Task: estimate the ML-DFT (r2SCAN) result for triclinic LiSrCuO2 (110) (P1, #1).
Answer: energy of adsorption of H2O (r²SCAN meta-GGA) -0.97 eV

Task: estimate the ML-DFT (r2SCAN) result for KLi4AlO4 (P21/c).
Answer: mh* 6.3 m_0